Properties predicted by machine learning (not simulated directly)

Calculations on thallium metavanadate [P1, no. 1] with ML-r2SCAN yield a r2SCAN-calculated ε_inf of 4.43.

With ML-r2SCAN+U and HSE06, we obtain for manganese tellurite [Pnma, no. 62] a high-frequency dielectric constant ε∞ of 4.54.

With ML-r2SCAN, we obtain for Cu2HgSnSeS3 [C2/c, no. 15] a r2SCAN-calculated ε_inf of 13.5.

Calculations on SrLa2WO7 [P2_1/c, no. 14] with ML-HSE06 yield a high-frequency dielectric constant ε∞ of 4.15.

With ML-r2SCAN+U and HSE06, we obtain for orthorhombic thulium orthoferrite a high-frequency dielectric constant ε∞ of 4.92.

With ML-HSE06, we obtain for Li4Cd2Sn2SeS7 [P1, no. 1] a high-frequency dielectric constant ε∞ of 4.58.

With ML-HSE06, we obtain for LuMgScHfO6 [P2_1, no. 4] a high-frequency dielectric constant ε∞ of 3.86.

Calculations on HClO3 [P2_12_12_1, no. 19] with ML-HSE06 yield a high-frequency dielectric constant ε∞ of 2.43.

With ML-HSE06, we obtain for NaLa(CN2)2 [P2_1/m, no. 11] a high-frequency dielectric constant ε∞ of 3.57.

With ML-r2SCAN, we obtain for Hf3Zr6Al10N24 [Cmc21] a r2SCAN-calculated ε_inf of 7.55.

Calculations on AgAlC4N4 [P-43m, no. 215] with ML-HSE06 yield a high-frequency dielectric constant ε∞ of 2.29.

Calculations on CsRb3Sn4S6 [P2_1, no. 4] with ML-r2SCAN yield a r2SCAN-calculated ε_inf of 4.88.

With ML-HSEsol, we obtain for Be7Zn2Pt4S13 [P2/c, no. 13] a high-frequency dielectric constant ε∞ of 6.49.

Calculations on Pu4Zr2NpO14 [Cmce, no. 64] with ML-r2SCAN+U and HSE06 yield a high-frequency dielectric constant ε∞ of 4.91.

Calculations on BaRa7Ac8Ga8Si8O48 [F-43m, no. 216] with ML-PBE0 yield a high-frequency dielectric constant ε∞ of 3.55.

Calculations on InPaO3 [Cmme] with ML-r2SCAN yield a high-frequency dielectric constant ε∞ of 6.17.